These calculated values have been blurred a little, so none is exact.

Here the (2−/3−) triple acceptor level below the conduction band for F on O's site next to a vacancy of O in cubic Y2O3 (Ia-3) (remark: at or just beyond a band edge in HSE06) is given by approximate HSE06 hybrid DFT as about -0.57 eV.
Applied to a complex of an yttrium atom occupying a hafnium lattice site and a scandium atom occupying a hafnium lattice site in baddeleyite-type hafnium dioxide, approximate HSE06 hybrid DFT gives the (0/2−) transition level below the conduction band as about 4.2 eV.
In this work, the (0/1−) acceptor level below the conduction band for a complex of a nitrogen vacancy defect and a phosphorus atom occupying a nitrogen lattice site in wurtzite gallium(III) nitride (No. 186) at the approximate HSE06 hybrid DFT level is 0.34 eV.
Evaluating the (0/1−) acceptor level below the conduction band for In on Si's site next to interstitial Si in diamond cubic Si (Fd-3m) (remark: at or just beyond a band edge in HSE06) with approximate HSE06 hybrid DFT gives about -0.51 eV.
What does approximate HSE06 hybrid DFT give for the (1+/0) donor level below the conduction band of a complex of a titanium atom occupying an aluminum lattice site and a gallium atom occupying an aluminum lattice site in sapphire (aluminium oxide)? 3.87 eV.
The approximate HSE06 hybrid DFT prediction for the (1+/0) donor level below the conduction band of Pt on Si's site next to S on Si's site in diamond cubic Si (Fd-3m) is about 0.33 eV.
For C on Si's site next to Hf on Si's site in β-Si3N4 (P63/m), the (2−/3−) triple acceptor level below the conduction band at the approximate HSE06 hybrid DFT level of theory is 1.4 eV.
For a complex of an oxygen vacancy defect and a titanium atom occupying an indium lattice site in cubic indium sesquioxide, the approximate HSE06 hybrid DFT (3+/1+) transition level below the conduction band is about 0.04 eV.
The approximate HSE06 hybrid DFT result for the (0/1−) acceptor level below the conduction band of a complex of a germanium atom occupying a silicon lattice site and a boron atom occupying a carbon lattice site in 4H-silicon carbide is 3.02 eV.
